Machine-learning estimates, not calculations

{"compound": "β-Ga2O3", "system": "nearest-neighbor pair of a F atom at an interstitial site and P replacing a Ga atom", "method": "estimated HSE06", "remark": "shallow levels aren't counted", "thermodynamic +1/-1 level above the valence band [eV]": 3.91}
{"compound": "rock-salt MgO", "system": "Fe on Mg's site next to Ga on Mg's site", "method": "ML-estimated HSE06", "binding energy (Fermi level at the conduction band's bottom) [eV]": 0.01}
{"compound": "indium monophosphide", "system": "substitutional C impurity at the P site complexed with vanadium in an interstitial position", "method": "ML-DFT-HSE06", "binding energy (positive if they attract) (C_P(-1) + vanadium_i(+3) → C_P–vanadium_i(+2)) [eV]": 1.4}
{"compound": "monoclinic ZrO2", "system": "1NN complex of a single Li atom replacing Zr with Sr substituting for Zr", "method": "ML-estimated HSE06", "remark": "shallow levels aren't counted", "0/-1 thermodynamic level (from VBM) [eV]": 1.01}